Output of a DFT surrogate for possibly hypothetical materials (not calculations):

Calculations on MgPu2Gd (space group P2_1/m, monoclinic) with ML-r²SCAN+rVV10 yield a −ε′/ε″ (633 nm) of 0.18.

Calculations on ordered MgNi2MoAs1.6P2.4 (space group Pmm2, orthorhombic) with ML-r²SCAN yield a ρ·λ of 30.2 ×10⁻¹⁶ Ω m².

Calculations on Sr2MgPd3V4 (space group P-4m2, tetragonal) with ML-r²SCAN yield a B/G ratio of 2.58.

With ML-r²SCAN, we obtain for Sr2Ag4PdIn3 (space group P-4m2, tetragonal) a −ε′/ε″ (633 nm) of 1.45.

Calculations on BaInAl (space group Pnma) with ML-r²SCAN yield a C13 of 19 GPa.

With ML-r²SCAN, we obtain for MgRhPdGa (space group R3m, rhombohedral) a formation energy per atom including spin-orbit coupling of -0.68 eV atom⁻¹.

Calculations on Ba2ScAlO5 (space group Cmc2_1, orthorhombic) (temp. 300 K) with ML-r²SCAN+rVV10 yield an anharmonic phonon line width in % of frequency (heat-capacity-weighted average) of 2.63.

Calculations on ordered Sn1.5Si1.5N4 (space group R-3m, rhombohedral) with ML-DD-r²SCANH with spin-orbit coupling yield a difference between the lowest direct and fundamental band gaps (E_dir − E_g) in DD-r2SCANH of 0.015 eV.

With ML-r²SCAN+U, we obtain for the (102) Ca2NiUO6 surface (space group P2_1/c, monoclinic) an azimuthally averaged tensile surface stress of 0.20 N/m.

With ML-r²SCAN with HSE06 band edges, we obtain for a HfSn/Ge(110) Schottky contact (remark: this method failed a lab check) a Φ_Bp of 0.15 eV.

Calculations on Mg3Ta2Mo2O11 (space group P21) with ML-r²SCAN yield an E_g (r2SCAN, no SOC) of 1.89 eV.

With ML-r²SCAN, we obtain for Ag5FeRu6 (space group Immm, orthorhombic) a Debye temperature θ_D of 303 K.